Estimated by a model fitted to DFT

m-hafnium(IV) oxide, La–Co complex (La_{Hf}–Co_{i}) by ML-HSE06 (remark: shallow levels aren't counted) -> (2−/−) double acceptor level above the valence band 5.25 eV